Approximate values: calculated results with some random noise added.

What does approximate r²SCAN give for the E(N site, 2nd GaN atomic layer) − E(main interface site) of oxygen substituted for nitrogen at the interface of Al0.25Ga0.75N grown on GaN(0001) (areal density 2.85 × 10¹⁴ cm⁻²)? about 0.01 eV.
For the Em along [1 0 0] of Va(As)-mediated N(As) diffusion in ordered zincblende InGaAs2 (q=+1), approximate r²SCAN yields about 2.3 eV.
Based on approximate r²SCAN (Ansatz, on a learned potential's structure, mesh ang: 32), the per-defect segregation energy for the N-doped Mo Σ3(111) GB (substitution at the open site, 2-fold cell) is estimated at about -1.5 eV.
The E_seg (from bulk Si) for the Si0.75Ge0.25/Si(110) heterostructure with an interfacial Ge or Si atom replaced by Zn (areal density 0.6 × 10¹⁴ cm⁻²) (remark: the alloy is an ordered stand-in), according to approximate r²SCAN, is -0.15 eV.
In approximate dielectric-dependent hybrid + spin-orbit coupling, the conduction band offset (second layer relative to the first layer) associated with SrZr0.5Sn0.5O3/PbSnO3 on LaLuO3(001) (remark: this method failed a lab check: barrier for electrons) is about -2.38 eV.
For N on O's site next to N on O's site in rutile GeO2 (P42/mnm), the approximate r²SCAN (3+/2+) defect level above the top of the valence band is 0.29 eV.
The approximate r²SCAN data give the E_seg (from bulk Si) for the GaP/Si(001) heterojunction with Tl replacing an interfacial Si atom (areal density 1.69 × 10¹⁴ cm⁻²) as about -0.53 eV.
The approximate HSE06 (Ansatz, unrelaxed, k points: 2) result for the shift in the Schottky barrier for electrons of As_Si in the film at the a-Co0.50Si0.50/Si interface (sample 1, site 2, neighbors: 4 Co, 2 Si) is about -0.10 eV.
Note that the approximate HSE06 + spin-orbit coupling valence band offset (first layer relative to the second layer) for an Al0.0625Ga0.9375As0.0625Sb0.9375/In0.3125Al0.6875As0.375Sb0.625 heterostructure on a (110) GaSb substrate is 0.35 eV.
Based on approximate HSE06, the segregation energy from bulk Si0.5Ge0.5 for interfacial Na_i in Si0.5Ge0.5/Si(001) (areal density 1.69 × 10¹⁴ cm⁻²) (remark: the alloy is an ordered stand-in) is estimated at about 0.11 eV.
System: a defect pair of Si-site vanadium and Si-site Mg in 4H-silicon carbide; functional: approximate HSE06; pair binding energy (isolated defects minus complex) for neutral defects: about 1.8 eV.
Applied to the PtSeS/zirconium nitride iodide vdW heterojunction, approximate r²SCAN+rVV10 with HSE06 band edges gives the conduction band offset (top layer relative to the bottom layer) as about -0.52 eV.
As for Na on Sr's site next to interstitial H in tetragonal SrTiO3 (I4/mcm) (remark: sensitive to the host's soft mode; the perfect host can distort, which the reference lacks), the pair binding energy (isolated defects minus complex) for (Na(Sr)-H(i))^{×} from Na(Sr)′ + H(i)^{•} with approximate HSE06 comes out at about 0.18 eV.
Question: For phosphorus substituted for nitrogen at the interface of In0.25Ga0.75N grown on GaN(0001) (areal density 2.85 × 10¹⁴ cm⁻²), what is the segregation energy from bulk GaN in approximate HSE06? Answer: -0.45 eV.
